Crystal & Symmetry & System & Theory & Result \\
\hline
LiTaO3 & R3c & Sb on Ta's site & ML-r2SCAN, against HSE06's band edges & ionization energy of the deepest defect level, measured from the nearer band edge 0.96 eV \\
V4Ca5O15 & P321 & 300 K & ML-r²SCAN & median τ of heat-carrying phonons 1.40 ps \\